Estimated by a model fitted to DFT

According to ML-estimated HSE06, a Ta_Hf substitution paired with an extra, interstitial lithium atom in monoclinic HfO2 (P21/c) has a binding energy (positive if they attract) (Fermi level at the host's own trapped hole's level) of -0.13 eV.

At the ML-HSE06 level, Cl at a C site next to a Te_Si substitution in 4H-SiC (P63mc) shows a binding energy of the pair in charge state +1 of 1.74 eV.

At the ML-predicted HSE06 level, C at a Zr site paired with a W_Zr substitution in baddeleyite (ZrO2) shows a binding energy of the -1 complex of 0.8 eV.

At the estimated r2SCAN level, Ga substituting Si and migrating via a Si vacancy in NiSi2 (Fm-3m) (fluorite-type) shows an energy barrier for diffusion (excluding formation) of 1.67 eV.

At the ML-estimated HSE06 level, the F_O-Mn_i complex in bixbyite In2O3 (Ia-3) (remark: shallow levels aren't counted) shows a charge transition level (+3/+2) below the conduction band minimum of 1.01 eV.

At the ML-estimated HSE06 level, a nearest-neighbor pair of an extra, interstitial Cu atom and Nb at a Ga site in wurtzite GaN (P63mc) shows a defect-pair binding energy for Nb_Ga(+1) + Cu_i(+1) → Nb_Ga–Cu_i(+2) of -0.01 eV.

At the surrogate HSE06 level, the O vacancy paired with an extra, interstitial Co atom in rutile (TiO2) shows a binding energy of the pair in charge state +3 of 0.36 eV.

According to estimated HSE06, a complex of C at an interstitial site and an interstitial Mn atom at nearest-neighbour separation in diamond cubic Si has a reaction energy gain for C_i(0) + Mn_i(+1) → C_i–Mn_i(+1) of 2.13 eV.

At the ML-HSE06 level, substitutional C on the O sublattice paired with a Fe interstitial in alpha-quartz SiO2 (P3221) (remark: shallow levels aren't counted) shows a transition level above valence band (+2/+1) of 1.28 eV.

According to ML-HSE06, Zn on B's site next to interstitial C in h-BN has a complex binding energy, Zn_B(-1) + C_i(0) → Zn_B–C_i(-1) of 0.9 eV.

At the ML-estimated HSE06 level, the Mg_Ca-Te_F pair in CaF2 (Fm-3m) shows a complex binding energy with E_F at mid-gap of 1 eV.

At the ML-estimated HSE06 level, substitutional C on the La site and the K_La substitutional defect side by side in rhombohedral LaAlO3 (R-3c) shows a binding energy associated with C_La(+1) + K_La(-1) → C_La–K_La(0) of 1.25 eV.

According to ML-HSE06, a Ca_Ga substitution next to Mo replacing a Ga atom in beta-Ga2O3 (C2/m) (remark: shallow levels aren't counted) has a +2/+1 level relative to the VBM of 1.76 eV.

According to ML-estimated HSE06, the Ca_In-Na_Ga complex in InGaZnO4 (P2/m) (an ordered alloy) (remark: shallow levels aren't counted) has a position of the -1/-2 level above the VBM of 1.18 eV.

According to estimated HSE06, the Fe_Al-Ni_Al complex in alpha-Al2O3 (R-3c) has a binding energy (attraction positive) for Fe_Al(+1) + Ni_Al(0) → Fe_Al–Ni_Al(+1) of 0.31 eV.

According to estimated HSE06, the Al_In-In_P complex in zinc-blende InP (F-43m) has a pair binding energy (Al_In(0) + In_P(-2) → Al_In–In_P(-2)) of 0.16 eV.

According to ML-HSE06, Sb occupying one Si site as a nearest neighbour of Zr occupying one Si site in zircon, ZrSiO4 has a binding energy of the -1 complex of 0.28 eV.

According to ML-predicted HSE06, the Ga-on-Ge substitution as a nearest neighbour of the Cu interstitial in alpha-Ge has a binding energy of the 0 complex of 0.41 eV.

At the ML-predicted r2SCAN level, Mn_int^0 in InGaAs2 (ordered zinc-blende) shows a migration barrier of 0.38 eV.

According to ML-HSE06, a vacancy on the Zn sublattice and As at a site normally held by Zn on neighbouring sites in zinc-blende ZnSe (remark: shallow levels aren't counted) has a position of the +1/-1 level above the VBM of 0.38 eV.

According to ML-HSE06, a nearest-neighbor pair of oxygen at a nitrogen site and iron substituting for silicon in beta-Si3N4 (P63/m) has a binding energy for E_F pinned at mid-gap of 1.5 eV.

At the ML-estimated r2SCAN level, substitutional F on the As sublattice diffusing with a As vacancy with charge +3 in AlAs (zinc-blende) shows a migration barrier of 2.37 eV.

At the ML-HSE06 level, Zr occupying one Hf site and S on the O sublattice side by side in HfSiO4 (I41/amd) shows a pair binding energy for a Fermi level at mid-gap of 0.08 eV.

According to ML-r2SCAN, diffusing Ni interstitials [+2] in MoS2 (P63/mmc) (bulk 2H) has an activation energy for migration of 0.99 eV.